Surrogate-model predictions for possibly hypothetical materials

| formula | space group | theory | ratio of absorption cross-section to particle volume for a small sphere suspended in water at wavelengths of 700 to 1350 nm [μm²/μm³] |
|---|---|---|---|
| tetragonal CaFeCoSiO | P4/mmm, tetragonal | ML-r²SCAN | 5.51 |
| monoclinic Pd8Si2Fe | C2/m, monoclinic | ML-r²SCAN | 4.89 |
| hexagonal Hf2Zn9Cu4Te3Ru3 | P-6m2, hexagonal | ML-r²SCAN | 4.38 |
| Sc2VMo8 | P1 | ML-r²SCAN | 3.30 |
| rhombohedral Sc-Mg-In compound Sc4Mg3In | R-3m, rhombohedral | ML-r²SCAN | 5.41 |
| La4Y4Zn2SiIr2 | P-6m2 | ML-r²SCAN | 5.31 |
| rhombohedral lanthanum scandium vanadium nitride La4ScV3N8 | R-3m, rhombohedral | ML-r²SCAN | 9.8 |
| tetragonal barium calcium zirconium antimonide Ba4CaZrSb4 | I4/mmm, tetragonal | ML-r2SCAN+rVV10 | 5.20 |
| trigonal CaLaZn2SiP | P-3m1, trigonal | ML-r²SCAN | 4.64 |
| monoclinic tantalum copper sulfide Ta2CuS6 | C2/m, monoclinic | ML-r2SCAN+rVV10 | 5.44 |
| tetragonal Ba-Ga-Zn compound Ba2Ga2Zn | P4/mbm, tetragonal | ML-r²SCAN | 6.54 |
| cubic Zr8SnMo3CN7 | Pm-3m, cubic | ML-r²SCAN | 5.06 |